tetragonal Mg2ZnNi2IrRu2 in I4/mmm was studied in ML-DFT-r2SCAN, where its product of bulk resistivity and mean free path (ρ0λ) along the optimal axis equals 10 ×10⁻¹⁶ Ω m².

Within ML-DFT-r2SCAN, orthorhombic Lu3W in Immm is found to have a product of bulk resistivity and mean free path (ρ0λ) along the optimal axis of 14 ×10⁻¹⁶ Ω m².

Within ML-DFT-r2SCAN, LaNb7Ga10Ni2Ag7 in I-4m2 is found to have a product of bulk resistivity and mean free path (ρ0λ) along the optimal axis of 26 ×10⁻¹⁶ Ω m².

Within ML-DFT-r2SCAN, tetragonal TiAuP in I4/mmm is found to have a product of bulk resistivity and mean free path (ρ0λ) along the optimal axis of 14 ×10⁻¹⁶ Ω m².

Sc4SnAs3Ir4 in P63/mmc was studied in ML-DFT-r2SCAN, where its product of bulk resistivity and mean free path (ρ0λ) along the optimal axis equals 15 ×10⁻¹⁶ Ω m².

Within ML-DFT-r2SCAN, orthorhombic YNi2 in Imma is found to have a product of bulk resistivity and mean free path (ρ0λ) along the optimal axis of 15 ×10⁻¹⁶ Ω m².

hexagonal Nb2MnRu in P6/mmm was studied in ML-DFT-r2SCAN, where its product of bulk resistivity and mean free path (ρ0λ) along the optimal axis equals 12 ×10⁻¹⁶ Ω m².

Within ML-DFT-r2SCAN, orthorhombic Hf2Be2Cu3Ni3Pt6 in Cmce is found to have a product of bulk resistivity and mean free path (ρ0λ) along the optimal axis of 15 ×10⁻¹⁶ Ω m².

Within ML-DFT-r2SCAN, BaY3Au in P21/m is found to have a product of bulk resistivity and mean free path (ρ0λ) along the optimal axis of 29 ×10⁻¹⁶ Ω m².

monoclinic Pt2Zn in P2/m was studied in ML-DFT-r2SCAN, where its product of bulk resistivity and mean free path (ρ0λ) along the optimal axis equals 7 ×10⁻¹⁶ Ω m².

Within ML-r2SCAN+rVV10, tetragonal Sc5GaGeAs3 in I4/m is found to have a product of bulk resistivity and mean free path (ρ0λ) along the optimal axis of 22 ×10⁻¹⁶ Ω m².

hexagonal SrPd6Ga4 in P-6m2 was studied in ML-DFT-r2SCAN, where its product of bulk resistivity and mean free path (ρ0λ) along the optimal axis equals 16 ×10⁻¹⁶ Ω m².

Within ML-DFT-r2SCAN, hexagonal SrIr3Ge2 in P6/mmm is found to have a product of bulk resistivity and mean free path (ρ0λ) along the optimal axis of 6.0 ×10⁻¹⁶ Ω m².

Within ML-DFT-r2SCAN, hexagonal Hf5PdSb3 in P63/mcm is found to have a product of bulk resistivity and mean free path (ρ0λ) along the optimal axis of 12 ×10⁻¹⁶ Ω m².

Within ML-r2SCAN+rVV10, rhombohedral BaLaH2 in R-3m is found to have a product of bulk resistivity and mean free path (ρ0λ) along the optimal axis of 26 ×10⁻¹⁶ Ω m².

Within ML-DFT-r2SCAN, tetragonal Y4GeAs2S in I-4m2 is found to have a product of bulk resistivity and mean free path (ρ0λ) along the optimal axis of 68 ×10⁻¹⁶ Ω m².